A fitted model's guesses for known or invented materials.

At the ML-DFT-PBEsol level, rhombohedral Ti$_4$PbC$_3$ (01$\bar{1}$2) (space group No. 166) shows an E$_{vac}$ − E$_F$ of 3.94 eV. According to ML-DFT-r2SCAN, monoclinic Ca$_{15}$GeB$_{16}$ (space group No. 8) has a K$_0$ of 43.1 GPa. According to ML-r²SCAN+rVV10 with HSE06 band edges, cubic LaZn(110)/olivine-type Ca$_2$GeO$_4$(101) (remark: this method failed a lab check) has an n-type SBH of 0.42 eV. According to ML-r²SCAN+rVV10 with HSE06 band edges, rhombohedral MnTiO$_3$(0001)/cubic BaSnO$_3$(110), fit 2 has a valence band offset (MnTiO$_3$ relative to BaSnO$_3$) of 1.55 eV. According to ML-r²SCAN+U+rVV10, hexagonal KMgBr$_3$ (space group No. 194) (remark: without LO-TO splitting) has a highest phonon wavenumber at q = 0 (without LO–TO splitting) of 327 cm^-1. According to ML-r²SCAN+rVV10, amorphous Si50Al29Li21 oxide (remark: a learned potential made the glass) has a density ρ of 2.43 g/cc. According to ML-DFT-r2SCAN, the a-SiO$_2$/a-HfO$_2$ interface with La–Lu oxide interlayer (cation ratio 75:25) (remark: a learned potential made the glass; this method failed a lab check; the HfO2 is largely crystalline) has a shift in threshold voltage of -0.544 V. At the ML-r²SCAN+U+rVV10 and HSE06 level, orthorhombic Co$_3$MoSF$_{12}$ (space group No. 22) shows a static dielectric constant of 6.23. According to ML-DFT-r2SCAN, tetragonal Y$_8$Sb$_2$O$_{15}$ (space group No. 81) has a static dielectric constant of 19.8. At the ML-HSE06 + SOC level, the Si$_{1-x}$Ge$_x$ (x = 0.9375)/Si$_{1-x}$Ge$_x$ (x = 0.21875) heterojunction on Ge(110) (remark: this method failed a lab check) shows a valence band offset (Si$_{0.0625}$Ge$_{0.9375}$ relative to Si$_{0.78125}$Ge$_{0.21875}$) of 0.41 eV. According to ML-DFT-r2SCAN, crystalline NbSi on amorphous ZrO2 (remark: a learned potential made the glass; this method failed a lab check) has an effective metal work function of 3.96 eV. According to ML-DFT-HSE06, Al$_\text{Mg}$ in trigonal ordered Mg$_{0.5}$Cd$_{0.5}$Se (space group No. 156) (remark: further charges may be stable) has an ε(0/+) − E$_v$ of 2.32 eV.